At the ML-r²SCAN+rVV10 level, ML SnSe contacted by Pb (100) shows an unrelaxed work of adhesion of 0.5 J/m². At the ML-r²SCAN+rVV10 level, ML MoSi2N4 contacted by VS2 shows an unrelaxed work of adhesion of 0.3 J/m². According to ML-r²SCAN+rVV10, ML SnS contacted by In (101) has an unrelaxed work of adhesion of 0.5 J/m². At the ML-r²SCAN+rVV10 level, ML ZrNCl contacted by PdBi2 shows an unrelaxed work of adhesion of 0.3 J/m².